Machine-learning estimates, not calculations

a film of tetragonal V8N(100) on cubic C(110) was studied in surrogate r²SCAN+rVV10 (remark: this method failed a lab check: work of separation), where its work of separation equals 6.38 J/m².

Within surrogate r²SCAN+rVV10, a film of CsCl-type HoHg(110) on orthorhombic Ag2BaSnS4(100) (remark: this method failed a lab check: work of separation) is found to have a work of separation of 1.86 J/m².

a film of monoclinic CuAl(11-2) on cubic CaSe(100) was studied in surrogate r²SCAN+rVV10 (remark: this method failed a lab check: work of separation), where its work of separation equals 0.78 J/m².

Within surrogate r²SCAN+rVV10, P4/nmm BiOI(001) on Pm-3m TlBr(110) is found to have a work of separation of 0.26 J/m².

Within surrogate r²SCAN+rVV10, P42/mnm GeO2(100) on R-3m Bi2Te3(0001) is found to have a work of separation of 0.21 J/m².

a film of fcc Au(111) on CaCu5-type YCo5(10-10) was studied in surrogate r²SCAN+rVV10, where its work of separation equals 2.95 J/m².

Within surrogate r²SCAN+rVV10, a film of α-SeO2(100) on trigonal SnS2(0001) is found to have a work of separation of 0.18 J/m².

Within surrogate r²SCAN+rVV10, a film of monoclinic Y2MoO6(010) on monoclinic HfSe3(001) is found to have a work of separation of 0.32 J/m².

Within surrogate r²SCAN+rVV10, a film of orthorhombic PtGeSe(010) on cubic RbH(110) is found to have a work of separation of 0.35 J/m².

a film of tetragonal TiAl(101) on α2-Ti3Al(0001) was studied in surrogate r²SCAN+rVV10, where its work of separation equals 4.32 J/m².

Within surrogate r²SCAN+rVV10, a film of trigonal Nd2O2S(0001) on fluorite-type HgF2(111) is found to have a work of separation of 1.74 J/m².

Within surrogate r²SCAN+rVV10, a film of cubic Yb(111) on orthorhombic Ni3B(001) is found to have a work of separation of 3.16 J/m².

Immm Na2PtO2(001) on P-3m1 CaCd2Sb2(0001) was studied in surrogate r²SCAN+rVV10, where its work of separation equals 0.61 J/m².

Within surrogate r²SCAN+rVV10, a film of cubic MgAu(100) on hexagonal Pt2Si3(0001) is found to have a work of separation of 2.51 J/m².

a film of orthorhombic Hf3AlN(001) on rhombohedral CuAlO2(11-20) was studied in surrogate r²SCAN+rVV10 (remark: this method failed a lab check: work of separation), where its work of separation equals 2.03 J/m².

a film of fluorite-type HgF2(111) on spinel Mg2GeO4(110) was studied in surrogate r²SCAN+rVV10, where its work of separation equals 2.45 J/m².

Within surrogate r²SCAN+rVV10, a film of hexagonal ZnO(10-10) on monoclinic InNbO4(010) is found to have a work of separation of 1.78 J/m².

the interface between Zn(0001) and ZnO(11−20) was studied in surrogate r²SCAN+rVV10 (remark: this method failed a lab check: a work of adhesion's change between two substrates), where its work of separation equals 1.02 J/m².

a film of cubic ZnSe(110) on orthorhombic Ge2ON2(100) was studied in surrogate r²SCAN+rVV10, where its work of separation equals 1.74 J/m².

Within surrogate r²SCAN+rVV10, a film of orthorhombic ZrPtGe(101) on fcc Au(111) is found to have a work of separation of 2.53 J/m².

a film of rhombohedral TlSbTe2(10-14) on cubic K2O(110) was studied in surrogate r²SCAN+rVV10, where its work of separation equals 0.74 J/m².

a film of TiSi2(010) [Cmcm] on tetragonal Fe2B(001) was studied in surrogate r²SCAN+rVV10, where its work of separation equals 4.93 J/m².

Within surrogate r²SCAN+rVV10, a film of rhombohedral GeSb2Te4(0001) on tetragonal HfO2(100) is found to have a work of separation of 0.45 J/m².

Within surrogate r²SCAN+rVV10, a film of L21 Co2FeAl(111) on hexagonal NbN(10-10) is found to have a work of separation of 2.85 J/m².

a film of cubic LaRh2(110) on tetragonal AlGaAs2(112) [zincblende (110)] was studied in surrogate r²SCAN+rVV10 (remark: this method failed a lab check: work of separation), where its work of separation equals 2.43 J/m².

Within surrogate r²SCAN+rVV10, a film of cubic LuRh2(111) on CsCl-type NdCd(111) is found to have a work of separation of 3.98 J/m².

a film of tetragonal Hf2Ge(101) on CsCl-type NdHg(100) was studied in surrogate r²SCAN+rVV10, where its work of separation equals 2.53 J/m².

Within surrogate r²SCAN+rVV10, a film of orthorhombic Bi2TeO5(100) on cubic NaCl(100) is found to have a work of separation of 0.37 J/m².

Within surrogate r²SCAN+rVV10, a film of cubic ZrO2(110) on HfO2(010) [Pbca] is found to have a work of separation of 2.11 J/m².

Within surrogate r²SCAN+rVV10, Fd-3m Fe3O4(100) on Fd-3m Co3O4(100) (remark: this method failed a lab check: work of separation) is found to have a work of separation of 3.29 J/m².

a film of rhombohedral Ti5Al2C3(0001) on bcc Mo(110) was studied in surrogate r²SCAN+rVV10, where its work of separation equals 4.74 J/m².

a film of hexagonal YGa2(10-11) on orthorhombic CaH2(011) was studied in surrogate r²SCAN+rVV10 (remark: this method failed a lab check: work of separation), where its work of separation equals 1.28 J/m².